Surrogate-model predictions

| compound | symmetry | system | functional | result |
|---|---|---|---|---|
| monoclinic HfO2 | P21/c | P occupying one Hf site directly beside Ca substituting for Hf | estimated HSE06 | binding energy associated with Ca_Hf(0) + P_Hf(+1) → Ca_Hf–P_Hf(+1) 1.07 eV |
| 4H-SiC | - | Bi_Si substitutional defect immediately neighbouring the La_C substitutional defect | ML-estimated HSE06 | binding energy in the neutral charge state 1.88 eV |
| monoclinic Ga2O3 | - | substitutional Cd on the Ga sublattice paired with S replacing an O atom | estimated HSE06 | neutral binding energy 0.88 eV |